Estimates from a network trained on simulations for real and hypothetical materials (not calculations)

formula	symmetry	case	functional	remark	result
BaMg₆Al₂(001) surface	P4/mmm, #123	-	an ML model of the study of adsorption in HSE06 (starting from r2SCAN's structures)	-	adsorption energy of H by HSE06 -0.22 eV
Sc₂BiO	P4/nmm, #129	-	ML-r2SCAN+rVV10	-	energy of formation -1.98 eV per atom
Na3Nb4O12	Im-3	(321) surface	ML-r2SCAN+rVV10	-	surface energy 1.01 J/m²
La₂Y₂MoO₉	P4̄n2, #118	-	ML-r2SCAN meta-GGA	-	hole mass 5.1 m_e
Y₂Fe₃Ir₂B₄(101) surface	Fmmm, #69	-	ML-r2SCAN meta-GGA	-	surface energy 2.19 J/m²
La₃TaO₇ (110)/BaSnO₃ (100) interface, fit 3	-	-	ML-r2SCAN+rVV10 with HSE06 band edges	-	valence offset (film less substrate) 0.76 eV
YGa6 on O-terminated diamond(001)	-	-	ML-r2SCAN with HSE06 band edges	this method failed a lab check	electron barrier 4.01 eV
SrSn(BiO₃)₂(0001) surface	R3̄, #148	-	an ML model of the study of adsorption in HSE06+D4 (starting from r2SCAN's structures)	-	adsorption energy of H by HSE06+D4 0.59 eV
Y₈ZrN₆(011̄2) surface	R3̄, #148	-	ML-r2SCAN meta-GGA	-	surface energy 1.11 J/m²
Rh₅Pt₂	C2/m, #12	-	ML-r2SCAN meta-GGA	-	plasma frequency 7.54 eV
film of CaIr on Al₂O₃	-	-	ML-r2SCAN meta-GGA	a learned potential made the glass; this method failed a lab check	effective work function 3.32 eV
monolayer PdS2 on VS2	-	-	ML-r2SCAN+rVV10	-	unrelaxed work of separation 0.31 J/m²
Pd₃Si	C2/m, #12	Pd–Si exchange defect, charge: 0	ML-r2SCAN meta-GGA	-	energy to exchange two nearby atoms 2.39 eV
SrSeO3	P21/m	F on O's site	ML-r2SCAN with HSE06 band edges	further charges may be stable	transition level above valence band (0/-1) 2.93 eV
BL AlSe	-	-	ML-r2SCAN+rVV10	this method failed a lab check	work of separation 0.224 J/m²
SrMg₉Ga₂	P3m1, #156	-	ML-r2SCAN meta-GGA	-	estimated band gap 0.00 eV
Y₅Ge₃/InP (100) stack	-	-	ML-r2SCAN meta-GGA	-	interface energy -1.10 J/m²
W	Im-3m	dilute Ru solute	ML-r2SCAN meta-GGA	-	heat of solution from its element 0.86 eV
amorphous Ti₀.₅₄Nb₀.₂₈Si₀.₁₈O₂.₁₄	-	-	ML-r2SCAN meta-GGA	a learned potential made the glass	static dielectric constant 19.9
RaLi₁₁Y₄Te₈	P3̄m1, #164	-	ML-r2SCAN+rVV10	-	estimated band gap 0.00 eV
Tl (0001)–ML PbI₂ interface	-	-	ML-r2SCAN+rVV10	-	unrelaxed work of separation 0.27 J/m²
MnPt₂Sr	P4/mmm, #123	-	ML-r2SCAN meta-GGA	-	estimated band gap 0.00 eV
Ge4As2Se7	R-3m	(01-15) surface	ML-r2SCAN+rVV10	-	ionization potential 4.77 eV
Cu₂CdSiTe₄ (001) grown on CuRhO₂ (011̄2)	-	-	ML-r2SCAN+rVV10	this method failed a lab check	work of separation 0.99 J/m²